Properties predicted by machine learning (not simulated directly).

compound & symmetry & system & method & remark & result \\
\hline
CaZrV2O8 & I-4m2 & Fe on Ca's site, in the growth that favours it most & ML-r2SCAN with HSE06 band edges & further charges may be stable & defect formation energy ΔH$_D$,q (q = +2, E$_F$ = E$_V$) -1.99 eV \\
Y$_{15}$Ti$_2$Te$_3$S$_{14}$ & #87 & - & ML-DFT (r2SCAN) & - & bulk modulus (K) 83 GPa \\